Estimates, from a fitted model

For each compound: ML-estimated band gap energy [eV]; ML-estimated static dielectric constant; ML-estimated modulus of compression [GPa]; ML-estimated modulus of rigidity [GPa]; ML-estimated Young's modulus [gigapascals]
Li1.5Na3.5AlS4: 3.9 9.2 34.4 18 44
SrNa2Si2O5.82S0.18: 5.7 7.3 66 34 90
FeAgO4Si: 2.4 11.0 128 46 130
Rb4Sb2O5: 3.4 7.7 22.7 11 29
Sr3Te4: 1.3 14.6 32.7 17 44
AlAs0.65Bi0.35: 1.3 12.9 67 36 90
Se0.02S0.98: 2.6 5.8 9.6 6.1 16
CdSe0.06S0.94: 2.3 9.0 60 18 48